Estimates, from a fitted model

# ML-estimated linear expansion coefficient [×10⁻⁶ K⁻¹]; ML-estimated volume per atom [Å³]; ML-estimated melting point [K]; ML-estimated thermal conductivity [W/(cm K)]
Ti3ZrSi3Ge 10 15.81 2200 0.138
copper zinc palladium selenide Cu2ZnPdSe4 9 21.2 1000 0.0248
Ti6P2B 10 14.06 2400 0.274
intermetallic Ir0.71Rh0.29 7.0 14.01 2400 1.41
YHO2 10 11.12 1600 0.0489
Ag2Sr3K2C3O11 20 14.41 1200 0.0107
silver gold selenide AgAuSe4 14 23.1 830 0.0104
Ti2GaP 10 15.49 1900 0.225
LiBrO3 43 13.27 570 0.0143
Sc2C9O12 9 15.41 650 0.0497
Yb2SeS2 12 23.3 1800 0.0220
intermetallic Ta0.8Ti0.2 7.1 18.05 2500 0.221
strontium yttrium rhodium oxide Sr3YRhO6 11 14.18 2100 0.0190
Li2K2GeO4 21 13.71 1200 0.0188
GeSb 17 26.3 720 0.175
CdMnSe2O6 16 14.52 1000 0.0173
monoclinic SrBr2O6 (C2/c) 33 16.32 770 0.0163
monoclinic aluminum chromium oxide AlCrO3 (C2/c) 6.9 9.23 2400 0.078
ZnHfO3 7.9 11.45 2000 0.0488
Tb2Al36Si9C (Cm) 15 17.26 1100 0.190
PrCO3F 16 12.18 1400 0.0201
In2BaGeS6 11 24.9 1300 0.0082
lithium nickel hydride LiNiH3 21 6.87 880 0.467
As2Pb4O13 6.1 12.99 1200 0.058
scandium chloride ScCl 20 22.9 1300 0.0372
lithium cobalt oxide Li5CoO4 16 9.13 1400 0.051
TbNiO3 11 10.65 1800 0.0334
sodium potassium fluoride Na0.9K0.1F 33 13.18 1100 0.072
tetragonal MnI4N2 (I41/acd) 27 33.2 480 0.0127
Ba6BrO2NF4 17 23.5 1400 0.0091
B4Sn3O12 7.6 10.44 1400 0.087
HfBe13 9 8.94 2000 0.53